# Output of a DFT surrogate (not simulated directly)

Task: estimate the ML-r2SCAN+rVV10 with HSE06 band edges result for Pb (111)/diamond-type C (110).
Answer: Φ_Bn 4.11 eV

Q: What does ML-r2SCAN+rVV10 with HSE06 band edges give for Co (0001)/ZnO (10−10)?
A: The Φ_Bn is 0.14 eV.

Q: What does ML-r2SCAN+rVV10 with HSE06 band edges give for CuAu (101)/La2SiO5 (−101)?
A: The Φ_Bn is 3.18 eV.

Task: estimate the ML-r2SCAN+rVV10 with HSE06 band edges result for NiAl (110)/α-cristobalite-type SiO2 (001).
Answer: Φ_Bn 3.21 eV

Task: estimate the ML-r2SCAN+rVV10 with HSE06 band edges result for K (110)/MgO (110).
Answer: Φ_Bn 2.41 eV

Task: estimate the ML-r2SCAN+rVV10 with HSE06 band edges result for La(111) on MgWO4(−111) (wolframite structure).
Answer: Φ_Bn 0.57 eV

Task: estimate the ML-r2SCAN+rVV10 with HSE06 band edges result for Cu(111) on La2SiO5(100) (X1 oxyorthosilicate structure).
Answer: Φ_Bn 2.85 eV

Task: estimate the ML-r2SCAN+rVV10 with HSE06 band edges result for Sb(0001) on Sr-ended SrZrO3(101) (orthorhombic perovskite structure).
Answer: Φ_Bn 3.15 eV

Q: What does ML-r2SCAN+rVV10 with HSE06 band edges give for Al (001)/Sb2O3 (100)?
A: The Φ_Bn is 1.07 eV.

Task: estimate the ML-r2SCAN+rVV10 with HSE06 band edges result for Pt3Sn (111)/AlF3 (10−10).
Answer: Φ_Bn 2.71 eV

Q: What does ML-r2SCAN+rVV10 with HSE06 band edges give for TiN (001)/Li3PO4 (110)?
A: The Φ_Bn is 3.07 eV.

Q: What does ML-r2SCAN+rVV10 with HSE06 band edges give for Os (0001)/ThO2 (110)?
A: The Φ_Bn is 3.29 eV.

Q: What does ML-r2SCAN+rVV10 with HSE06 band edges give for Bi (0001)/LaScO3 (100)?
A: The Φ_Bn is 2.97 eV.

Q: What does ML-r2SCAN+rVV10 with HSE06 band edges give for Au(111) on Li2SiO3(100) (lithium metasilicate structure)?
A: The Φ_Bn is 4.54 eV.

Q: What does ML-r2SCAN+rVV10 with HSE06 band edges give for Au (111)/Li3PO4 (010)?
A: The Φ_Bn is 5.16 eV.

Task: estimate the ML-r2SCAN+rVV10 with HSE06 band edges result for In (101)/Bi2O3 (010).
Answer: Φ_Bn 0.99 eV

Task: estimate the ML-r2SCAN+rVV10 with HSE06 band edges result for Ag (001)/PbWO4 (001).
Answer: Φ_Bn 1.09 eV

Q: What does ML-r2SCAN+rVV10 with HSE06 band edges give for Zr(0001) on TiO2(001) (anatase structure)?
A: The Φ_Bn is 0.02 eV.

Task: estimate the ML-r2SCAN+rVV10 with HSE06 band edges result for Ti(0001) on SiO2(100) (rutile structure).
Answer: Φ_Bn 2.87 eV

Task: estimate the ML-r2SCAN+rVV10 with HSE06 band edges result for Mo (110)/La2SiO5 (−101).
Answer: Φ_Bn 2.23 eV

Task: estimate the ML-r2SCAN+rVV10 with HSE06 band edges result for Ga(010) on HfO2(100) (polar orthorhombic hafnia structure).
Answer: Φ_Bn 1.76 eV

Q: What does ML-r2SCAN+rVV10 with HSE06 band edges give for TiN(001) on SnO2(100) (rutile structure)?
A: The Φ_Bn is -0.66 eV.

Task: estimate the ML-r2SCAN+rVV10 with HSE06 band edges result for Bi(0001) on BaWO4(101) (scheelite structure).
Answer: Φ_Bn 3.30 eV